Task: estimate the ML-r2SCAN result for Ba4Pt4Bi (space group I4/mmm, #139).
Answer: elastic tensor component C33 80 GPa

Q: What does ML-r2SCAN+rVV10 give for BaAs3 (space group C2/m, #12)?
A: The elastic tensor component C33 is 76 GPa.

Q: What does ML-r2SCAN+rVV10 give for Rb2Ca2LaBr9 (space group P-1, #2)?
A: The elastic tensor component C33 is 26 GPa.

Q: What does ML-r2SCAN give for RhPd2 (space group Immm, #71)?
A: The elastic tensor component C33 is 286 GPa.

Q: What does ML-r2SCAN+rVV10 give for HgMgS (space group P3m1, #156)?
A: The elastic tensor component C33 is 45 GPa.

Task: estimate the ML-r2SCAN result for Mn2NiPt9 (space group P4/mmm).
Answer: elastic tensor component C33 318 GPa

Q: What does ML-r2SCAN give for KCdAg3(CN)6 (space group P312)?
A: The elastic tensor component C33 is 69 GPa.

Task: estimate the ML-r2SCAN result for Sc2NbPt9 (space group P4/mmm).
Answer: elastic tensor component C33 335 GPa

Task: estimate the ML-r2SCAN result for La3As2Se (space group Immm, #71).
Answer: elastic tensor component C33 126 GPa

Q: What does ML-r2SCAN give for AuReO4 (space group Cmcm, #63)?
A: The elastic tensor component C33 is 35 GPa.

Q: What does ML-r2SCAN give for Y2Pd6B (space group R-3m, #166)?
A: The elastic tensor component C33 is 209 GPa.

Q: What does ML-r2SCAN give for Nd2MoO6 (space group P2/c, #13)?
A: The elastic tensor component C33 is 224 GPa.

Q: What does ML-r2SCAN give for NdZnSi (space group P63/mmc, #194)?
A: The elastic tensor component C33 is 125 GPa.

Q: What does ML-r2SCAN give for V4GeC2Sb (space group P-6m2, #187)?
A: The elastic tensor component C33 is 275 GPa.

Q: What does ML-r2SCAN give for IrCo2Zn5 (space group I4/mmm, #139)?
A: The elastic tensor component C33 is 189 GPa.

Q: What does ML-r2SCAN give for V2ZnCdO7 (space group Fmmm, #69)?
A: The elastic tensor component C33 is 166 GPa.

Q: What does ML-r2SCAN give for ScIr3Ru9 (space group R32, #155)?
A: The elastic tensor component C33 is 537 GPa.

Q: What does ML-r2SCAN give for NaInP2O7 (space group P21/c, #14)?
A: The elastic tensor component C33 is 115 GPa.

Task: estimate the ML-r2SCAN result for Pr6SiSn2O6 (space group Cmce, #64).
Answer: elastic tensor component C33 131 GPa

Q: What does ML-r2SCAN give for Ce3Rh2 (space group R-3)?
A: The elastic tensor component C33 is 87 GPa.

Q: What does ML-r2SCAN+U give for Mo2ZrSbO8 (space group Cmmm, #65)?
A: The elastic tensor component C33 is 429 GPa.

Task: estimate the ML-r2SCAN result for Nb4Y3Ti (space group R-3m).
Answer: elastic tensor component C33 130 GPa

Q: What does ML-r2SCAN give for Ca2Rh3P3 (space group Pmmn, #59)?
A: The elastic tensor component C33 is 224 GPa.

Q: What does ML-r2SCAN give for LaNi6F12 (space group R-3, #148)?
A: The elastic tensor component C33 is 144 GPa.

Q: What does ML-r2SCAN give for YMnAlGe2 (space group I-4m2, #119)?
A: The elastic tensor component C33 is 155 GPa.

Q: What does ML-r2SCAN give for ScZr5O4 (space group C2/m, #12)?
A: The elastic tensor component C33 is 292 GPa.

Task: estimate the ML-r2SCAN result for CaNiY9 (space group P63/mmc).
Answer: elastic tensor component C33 70 GPa

Q: What does ML-r2SCAN give for Sr10Zn20Cd2In3Ge15 (space group P-4m2, #115)?
A: The elastic tensor component C33 is 113 GPa.

Q: What does ML-r2SCAN give for NFePd4 (space group P4/mmm, #123)?
A: The elastic tensor component C33 is 270 GPa.

Task: estimate the ML-r2SCAN result for RhCu3Ga6 (space group P3m1, #156).
Answer: elastic tensor component C33 211 GPa

Task: estimate the ML-r2SCAN result for SrScPt2Sn2 (space group P-3m1, #164).
Answer: elastic tensor component C33 91 GPa

Q: What does ML-r2SCAN give for Ga5P3 (space group P4/mnc)?
A: The elastic tensor component C33 is 120 GPa.